# Estimates from a network trained on simulations for possibly hypothetical materials (not first-principles results)

MgS0.4375Se0.5Te0.0625–Zn0.0625Cd0.5Mg0.4375S0.625Se0.375 heterointerface, pseudomorphic on Zn0.0625Cd0.9375S(001)
functional: ML-HSE06 + spin-orbit coupling
remark: this method failed a lab check
VBO (MgS0.4375Se0.5Te0.0625 − Zn0.0625Cd0.5Mg0.4375S0.625Se0.375): 0.08 eV

CdZnS (50% Cd)–InAs heterointerface, pseudomorphic on Si(001)
functional: ML-HSE06 + spin-orbit coupling
remark: this method failed a lab check
VBO (Cd0.5Zn0.5S − InAs): -1.77 eV

InGaAs (62.5% In)–InAlP (18.75% In) heterointerface, pseudomorphic on InP(001)
functional: ML-HSE06 + spin-orbit coupling
remark: this method failed a lab check
VBO (In0.625Ga0.375As − In0.1875Al0.8125P): 0.59 eV

GaAsSb (68.75% Sb)–Al0.6875Ga0.3125As0.5Sb0.5 heterointerface, pseudomorphic on In0.75Al0.25As(001)
functional: ML-HSE06 + spin-orbit coupling
remark: this method failed a lab check
VBO (GaAs0.3125Sb0.6875 − Al0.6875Ga0.3125As0.5Sb0.5): 0.43 eV

GaAs–AlGaAs (68.75% Al) heterointerface, pseudomorphic on GaAs0.375P0.625(001)
functional: ML-HSE06 + spin-orbit coupling
remark: this method failed a lab check
VBO (GaAs − Al0.6875Ga0.3125As): 0.42 eV

AlGaSb (18.75% Al)–In0.625Al0.125Ga0.25As heterointerface, pseudomorphic on GaSb(001)
functional: ML-HSE06 + spin-orbit coupling
remark: this method failed a lab check
VBO (Al0.1875Ga0.8125Sb − In0.625Al0.125Ga0.25As): 0.43 eV

In0.375Al0.625As0.875P0.125/GaAs0.625P0.375 on GaAs(001)
functional: ML-HSE06 + spin-orbit coupling
remark: this method failed a lab check
VBO (In0.375Al0.625As0.875P0.125 − GaAs0.625P0.375): -0.15 eV

AlAsSb (87.5% Sb)–In0.3125Al0.375Ga0.3125As0.3125Sb0.6875 heterointerface, pseudomorphic on InAs(001)
functional: ML-HSE06 + spin-orbit coupling
remark: this method failed a lab check
VBO (AlAs0.125Sb0.875 − In0.3125Al0.375Ga0.3125As0.3125Sb0.6875): -0.21 eV